A fitted model's guesses for possibly hypothetical materials (not first-principles results).

formula & theory & remark & result \\
\hline
Al$_{0.375}$In$_{0.625}$As/InP$_{0.9375}$As$_{0.0625}$ heterojunction on In$_{0.25}$Al$_{0.75}$P(001) & ML-HSE06 + SOC & this method failed a lab check & hole barrier from In$_{0.625}$Al$_{0.375}$As into InAs$_{0.0625}$P$_{0.9375}$ 0.3 eV \\
GaSb/Ga$_{0.25}$Al$_{0.75}$Sb heterojunction on InAs(001) & ML-HSE06 + SOC & this method failed a lab check & hole barrier from GaSb into Al$_{0.75}$Ga$_{0.25}$Sb 0.3 eV \\